| formula | symmetry | method | interband ε2 (0.75 eV) |
|---|---|---|---|
| Sc₈PdGa₂ | C2/m | ML-r²SCAN | 43.5 |
| ScHfZr₂Os | P4/mmm | ML-r²SCAN | 41.8 |
| SrPtMgPd₅ | Imm2 | ML-r²SCAN | 46.7 |
| SrY₅In₇ | Imm2 | ML-r²SCAN | 40.5 |
| Yb₂Al₂Fe₄Si₅ | P6₃/mmc | ML-r²SCAN | 39.5 |
| Eu2MgZn2 | C2/c | ML-r²SCAN | 59 |
| La₄YBi₅ | I4/m | ML-r²SCAN+rVV10 | 8.6 |
| MgIn₄Ga₃ | Immm | ML-r²SCAN | 118 |
| BaAl6Ga4Co6Pt | I4/mmm | ML-r²SCAN | 34.6 |
| Ga11Sn2Bi7 | F-43m | ML-r²SCAN+rVV10 | 79 |
| Cr₉CoB₆ | I4/m | ML-r²SCAN | 62 |
| CaLaSeSi₃ | Fmmm | ML-r²SCAN | 32.0 |